* (221) Nb2Rh2In surface [P4/mbm]: ML-r²SCAN adsorption energy of S by r2SCAN -2.86 eV
* KAsF6 [R-3m], C on As's site: ML-DD-RSH-CAM (remark: further charges may be stable) transition level above valence band (0/-1) 6.32 eV